Surrogate-model predictions for materials that may not exist (not first-principles results).

Within ML-r2SCAN+rVV10, C3H6AgClN4 in Pnma is found to have a me* of 3.2 m_0.

Na3TaSe2O2 in P-1 was studied in ML-r2SCAN+rVV10, where its me* equals 1.63 m_0.

La2BiAl3O9 in P-3c1 was studied in ML-HSE06 with spin-orbit coupling where it matters, over all directions, where its me* equals 0.72 m_0.

Within ML-r2SCAN+rVV10, Ba3GeS4 in Pmn21 is found to have a me* of 0.65 m_0.

Mg6Cd3Sb2Se2S10 in P-1 was studied in ML-r2SCAN, without spin-orbit coupling, over all directions, where its me* equals 0.48 m_0.

In2Si7Se3S in I-42d was studied in ML-HSE06 with spin-orbit coupling where it matters, over all directions, where its me* equals 0.41 m_0.

Within ML-r2SCAN meta-GGA, Li3IO5 in P-1 is found to have a me* of 0.82 m_0.

Zn6BSe2S5 in Ibca was studied in ML-HSE06 + spin-orbit coupling, where its me* equals 0.86 m_0.